At the ML-r2SCAN level, LiCeSi2N4 (No. 7) shows an estimated band gap of 0.82 eV.

According to ML-r2SCAN, Ta2S5 (No. 15) has an estimated band gap of 0.33 eV.

At the ML-r²SCAN+rVV10 level, ZnSiAs2 (No. 156) shows an estimated band gap of 0.00 eV.

At the ML-r2SCAN level, Zr7Nb5P2C6 (No. 12) shows an estimated band gap of 0.00 eV.

At the ML-r2SCAN level, YThCo3 (No. 71) shows an estimated band gap of 0.00 eV.

According to ML-r2SCAN, Mo2AuN (No. 164) has an estimated band gap of 0.00 eV.

At the ML-r2SCAN level, TiAu2 (No. 70) shows an estimated band gap of 0.00 eV.

At the ML-r²SCAN+rVV10 level, Pt2Sn2Se (No. 10) shows an estimated band gap of 0.00 eV.

According to ML-r²SCAN+rVV10, Li2NbZrS4 (No. 51) has an estimated band gap of 0.00 eV.

According to ML-r2SCAN, Nd16Si24PdPt7 (No. 139) (remark: 4f levels left out) has an estimated band gap of 0.00 eV.

At the ML-r²SCAN+rVV10 level, Be4Br3Cl2F3 (No. 8) shows an estimated band gap of 5.85 eV.

According to ML-r2SCAN, GdBi2O4Cl (No. 123) has an estimated band gap of 1.78 eV.

At the ML-r²SCAN+rVV10 level, La7BiSb2N2 (I4/mmm) shows an estimated band gap of 0.00 eV.

At the ML-r²SCAN+rVV10 level, Mg5Te4Se (P3m1) shows an estimated band gap of 2.45 eV.

At the ML-r2SCAN level, Au2Ga13 (P-1) shows an estimated band gap of 0.00 eV.

According to ML-r²SCAN+rVV10, CBr (P63mc) has an estimated band gap of 3.04 eV.